Output of a DFT surrogate for real and hypothetical materials

Q: What does ML-r²SCAN give for Ag2LuZn2GaW2O12 (I41/acd)?
A: The estimated band gap is 2.0 eV.

Task: estimate the ML-r2SCAN+rVV10 with HSE06 band edges result for P-3m1 MgBe2N2(10-11) on F-43m ZnS(110).
Answer: valence offset (film less substrate) 0.9 eV

Task: estimate the ML-r2SCAN+rVV10 result for the Ir(110)/monolayer PdS2 junction.
Answer: unrelaxed work of separation 2.7 J/m²

Task: estimate the ML-r2SCAN with HSE06's shift result for amorphous Co80Al12La8 oxide (remark: a learned potential made the glass; this method failed a lab check).
Answer: estimated Tauc gap 3.8 eV

Q: What does ML-HSE give for Cr(Ti) in Sr2TiO4 (Pnma) (remark: further charges may be stable)?
A: The transition level above valence band (0/-1) is 4.4 eV.

Q: What does ML-r²SCAN give for Hf3TiAl3Ga (Cmcm)?
A: The mean linear thermal expansion at 300 K is 9 ppm/K.

Task: estimate the ML-r²SCAN result for Cs2Pt (P6_3/mmc).
Answer: electronic permittivity 6.5

Q: What does ML-r2SCAN+rVV10 give for La2Sn2O7 (P2_1/c)?
A: The energy of formation is -2.7 eV/atom.

Task: estimate the ML-r²SCAN result for ZrNb7Zn8F48 (C222_1).
Answer: hole mass 21 m_e

Q: What does an ML model of the study of adsorption in HSE06 (starting from r2SCAN's structures) give for the (310) surface of AgCd4O4 (I4/m)?
A: The adsorption energy of S by HSE06 is -0.1 eV.

Task: estimate the ML-r²SCAN result for In4Ag9Mo2Se16 (Pmc21).
Answer: phonon-limited resistivity at 300 K 188 μΩ cm

Task: estimate the ML model of the study of adsorption in HSE06 (starting from r2SCAN+rVV10's structures) result for the SbCuSe3(0001) surface (P-31m).
Answer: adsorption energy of S by HSE06 1.2 eV

Q: What does ML-r2SCANh give for YAg4Ga3(SO4)8 (C2/m) (remark: without LO-TO splitting)?
A: The top optical phonon is 1301 cm-1.

Q: What does ML-HSE give for Li6Al3H13Se (P-1)?
A: The estimated band gap is 5.0 eV.

Q: What does ML-r²SCAN give for the Y3AgGeS7(10-10) surface (P6_3) (from the bulk band edges)?
A: The ionization energy is 5.8 eV.

Task: estimate the ML-r²SCAN result for the (100) surface of Ag2CO3 (P21/m) (from the bulk band edges).
Answer: ionization energy 5.3 eV

Q: What does ML-r2SCAN+rVV10 with HSE06 band edges give for the NbS2/monolayer h-BN junction (remark: this method failed a lab check)?
A: The electron barrier is 3.9 eV.

Q: What does ML-r2SCAN+rVV10 give for H21C20Br2N9O7 (R-3m)?
A: The hole mass is 7 m_e.

Task: estimate the ML-r2SCAN+rVV10 result for the Ac3HoErB3O12(11-2) surface (C2) (remark: 4f levels left out).
Answer: ionization energy 5.4 eV

Q: What does ML-r2SCAN with HSE06's shift give for amorphous S72Se8Si20 (remark: a learned potential made the glass; this method failed a lab check)?
A: The estimated Tauc gap is 2.5 eV.

Task: estimate the ML-r2SCAN+rVV10 with HSE06 band edges result for tetragonal CdSnP2(100) covered by orthorhombic SrBi2Ta2O9(100).
Answer: valence offset (film less substrate) -2.4 eV

Q: What does ML-r2SCAN and r2SCAN+rVV10 give for Fr2Te (P6_3/mmc)?
A: The static permittivity is 9.

Task: estimate the ML-r2SCAN+rVV10 result for YAu3S3 (Im-3).
Answer: energy of formation -0.8 eV/atom

Task: estimate the ML-r2SCAN with HSE06 band edges result for interstitial F in Ca2ZnN2 (I4/mmm) (in the growth that favours it most) (remark: further charges may be stable).
Answer: formation energy with Fermi level in mid gap 2.0 eV

Q: What does ML-r2SCAN on a learned potential's paths give for oxygen vacancy (V(O)) diffusion in LaTi5O9 (Ia-3) (ion charge: -2, path: the easiest)?
A: The migration barrier is 1.0 eV.

Task: estimate the ML-r2SCAN+rVV10 and HSE06 result for ZrTa2FeF16 (C2/c).
Answer: static permittivity 6.2

Task: estimate the ML-r2SCAN+rVV10 result for Fm-3m TiN(100) on Pnnm OsAs2(010) (remark: this method failed a lab check).
Answer: work of separation 1.2 J/m²

Q: What does ML-r²SCAN give for Sc5Si3 on Si(111), with Pt segregation?
A: The interface energy is -0.1 J/m².

Task: estimate the ML model of a dielectric-dependent hybrid + spin-orbit coupling result for the Pb0.5Ba0.5TiO3/Na0.5K0.5TaO3 heterojunction on K0.5Na0.5NbO3(001) (remark: this method failed a lab check).
Answer: electron barrier from the first layer into the second 0.3 eV

Task: estimate the ML-HSE result for the Ho3NTe3(100) surface (P2_1/c) (from the bulk band edges) (remark: 4f levels left out).
Answer: ionization energy 5.3 eV

Task: estimate the ML-r2SCAN+rVV10 with HSE06 band edges result for V(Cl) in Rb2NaYCl6 (Amm2) (remark: further charges may be stable).
Answer: transition level above valence band (+1/0) 4.8 eV

Task: estimate the ML-HSE06 + spin-orbit coupling result for GaAs0.5Sb0.5/Cd0.1875Mg0.8125S0.4375Se0.5625 on GaSb(001) (remark: this method failed a lab check).
Answer: hole barrier from the first layer into the second 2.0 eV